Estimated by a model fitted to DFT

With ML-r²SCAN+rVV10, we obtain for Cmmm BiTi8O7(010) on Im-3m Fe(100) a work of separation of 3.66 J/m².